Provenance: each value below was estimated by a machine-learned model emulating the named method, and none was calculated or measured. Some random noise has been added.

The ML-predicted HSE06 number for the binding energy (positive if they attract) (between neutral defects) of a sulfur interstitial complexed with a zinc interstitial (S_i–Zn_i) in zircon-type ZrSiO4 is 3.62 eV.
At the ML-predicted r2SCAN level, the segregation energy (minimum dopant energy over interface sites minus its energy within the semiconductor) for a single vanadium interstitial sitting between the C₄₉-TiSi₂ film and the Ge(110) surface (remark: an idealized interface) is -3.31 eV.
Here the binding energy (positive if bound) for neutral pair from neutral constituents for the complex formed by substitutional Zr and the Cl interstitial in Si-I is given by ML-predicted HSE06 as about 2.35 eV.
What does ML-predicted HSE06 give for the binding energy (positive if they attract) (between neutral defects) of Ca on the B site neighboring the vanadium interstitial in hexagonal boron nitride? 5.9 eV.
With the ML-predicted HSE06 functional, the binding energy (positive if they attract) (between neutral defects) for a defect pair of Te substituting for O and Au substituting for In (Te_O–Au_In) in bixbyite indium oxide (Ia-3) works out to about 1.3 eV.
The binding energy (positive if they attract) (between neutral defects) that ML-predicted HSE06 assigns to a vacancy of Se next to Ge on W's site in 2H-WSe2 (P63/mmc) is 1.36 eV.
For a platinum atom occupying a lanthanum lattice site adjacent to boron at an interstitial site in hexagonal lanthanum oxide, the binding energy E_b for neutral pair from neutral constituents (energy cost of separating the pair) at the ML-predicted HSE06 level of theory is 3.7 eV.
We report the ML-predicted r2SCAN interface segregation energy (referenced to the dopant inside the semiconductor, negative if the best interface site attracts it) for the zirconium interstitial in the interfacial region of PdIn/Ge(001) (remark: an idealized interface) as about -2.4 eV.
Question: For one cobalt atom in an interstitial position in the interfacial region of Pt (fcc)/Ge(111) (remark: an idealized interface), what is the interface segregation energy in ML-predicted r2SCAN? Answer: -2.02 eV.
For Sr(111) in contact with Ta₂C(011̄1) across an interface containing 1.0e15 atoms/cm² of hydrogen (remark: not checked against measurements), the interfacial work of separation at the ML-predicted r2SCAN level of theory is 1.6 J/m2.
Q: What is the ML-predicted HSE06 pairing energy for neutral defects (positive if bound) for the Co–As complex (Co_i–As_O) in cubic diindium trioxide? A: 1.97 eV.
In the case of Sb on La's site next to interstitial Li in hexagonal La2O3 (P-3m1), the pair binding energy (neutral defects, > 0 is attractive) from ML-predicted HSE06 is 0.7 eV.
For Mn_i-Ta_Ga in monoclinic Ga2O3, ML-predicted HSE06 gives the binding energy (positive if they attract) (between neutral defects) as about -0.27 eV.
What does ML-predicted r2SCAN give for the relaxed separation energy per unit area of Be(0001) deposited over 3.4 atoms/nm² of silicon on Nb-terminated NbB₂(0001) (remark: not checked against measurements)? 2.71 J/m2.
Going by ML-predicted r2SCAN, the segregation energy (energy change on moving the dopant from inside the semiconductor to its most stable interface site) for substitutional zinc on the Ge site located at the Ge(110)/Fe (bcc) boundary (remark: an idealized interface) should be -0.5 eV.
We report the ML-predicted r2SCAN best-site segregation energy for interstitial tungsten at an interface site in the ZrSi₂/Si(110) stack (remark: an idealized interface) as about -3.1 eV.
